These calculated values have been blurred a little, so none is exact

When N occupying one O site with the Ga_Al substitutional defect as its nearest neighbour in α-Al2O3 in R-3c is calculated with approximate HSE06, the charge transition level (+3/+2) below the conduction band minimum is 6.7 eV.